Rough figures, taken from calculations and perturbed at random.

The value we adopt for the approximate r²SCAN+rVV10 with HSE06 band edges Schottky barrier height for holes of PbI₂ monolayer on an Y(0001) electrode (remark: the sheet didn't stay whole; this method failed a lab check: a barrier's change between two contacts, against spectra) is 1.34 eV.
Modelling a NiGe(001) contact to cubic CdS(110) (remark: this method failed a lab check: a barrier's change between two metals on one substrate) with approximate r²SCAN+rVV10 with HSE06 band edges, one finds that the Schottky barrier height for holes is 1.6 eV.
As for Sc₃Si₅ in contact with BP(001) (remark: this method failed a lab check: a barrier's change between two contacts on one III–V crystal; this method failed a lab check: a barrier's change between two nitrides or other such compounds on Si or Ge), the Schottky barrier height for holes with approximate r²SCAN with HSE06 band edges comes out at 1.40 eV.
For PtSi in contact with InGaAs₂(001) (remark: this method failed a lab check: a barrier's change between two contacts on one III–V crystal; this method failed a lab check: a barrier's change between two nitrides or other such compounds on Si or Ge), we find the approximate r²SCAN with HSE06 band edges Schottky barrier height for holes to be about 0.68 eV.
For a PtGe(001) contact to Ge(100) (remark: this method failed a lab check: a barrier's change between two metals on one substrate), the Schottky barrier height for holes at the approximate r²SCAN+rVV10 with HSE06 band edges level of theory is 0.2 eV.
The approximate r²SCAN+rVV10 with HSE06 band edges result for the Schottky barrier height for holes of Fm-3m ThP(100) on I41/amd ScPO4(110) (remark: this method failed a lab check: a barrier's change between two metals on one substrate) is about 5.6 eV.
The approximate r²SCAN+rVV10 with HSE06 band edges Schottky barrier height for holes for a TiSi(210) contact to HfGeO₄(001) (remark: this method failed a lab check: a barrier's change between two metals on one substrate) is 4.55 eV.
In approximate r²SCAN with HSE06 band edges, the Schottky barrier height for holes associated with Nb₃Os in contact with 4H-SiC(0001) (remark: this method failed its lab check) is 1.73 eV.
With approximate r²SCAN with HSE06 band edges, the Schottky barrier height for holes for LaRh₂ in contact with c-BN(001) (remark: this method failed its lab check) is about 2.32 eV.
For YRh in contact with GaN(0001̄) (remark: this method failed its lab check), the Schottky barrier height for holes at the approximate r²SCAN with HSE06 band edges level of theory is about 2.2 eV.
